Machine-learning estimates, not calculations

surrogate r2SCAN+rVV10 run on interface between Re(0001) and CoSi(001) (remark: this method has passed no lab check, and failed one on pairs that react) finished: work of separation = 4.3 J/m2
surrogate r2SCAN+rVV10 run on interface between Al(111) and RuO2(110) (remark: this method has passed no lab check, and failed one on pairs that react) finished: work of separation = 3.5 J/m2